Machine-learning estimates, not calculations

| Formula | Method | Remark | W_sep [J m-2] |
|---|---|---|---|
| cubic ZrMo2(111)/trigonal CaCd2Sb2(0001) junction | ML-estimated r2SCAN+rVV10 | this method failed a lab check: work of separation | 2.6 |
| rhombohedral Ti2O3(0001)/orthorhombic HfGe2(010) junction | ML-estimated r2SCAN+rVV10 | - | 2.2 |
| Im-3m Ta(100) on I4/mmm Ba4As2O(001) | ML-estimated r2SCAN+rVV10 | this method failed a lab check: work of separation | 1.3 |
| cubic RhSi(100)/tetragonal CoF2(100) junction | ML-estimated r2SCAN+rVV10 | this method failed a lab check: work of separation | 0.6 |
| I4/mcm Mo5Ge3(110) on P2/c MgWO4(010) | ML-estimated r2SCAN+rVV10 | this method failed a lab check: work of separation | 1 |
| cubic LaMg2(110)/cubic YPt2(110) junction | ML-estimated r2SCAN+rVV10 | - | 3.2 |
| Ta(110) on TaN-ended TaN(11−21) (ε-TaN structure) | ML-estimated r2SCAN+rVV10 | this method has passed no lab check, and failed one on pairs that react | 4.3 |
| orthorhombic NiSi(001)/orthorhombic SrCO3(101) junction | ML-estimated r2SCAN+rVV10 | this method failed a lab check: work of separation | 0.8 |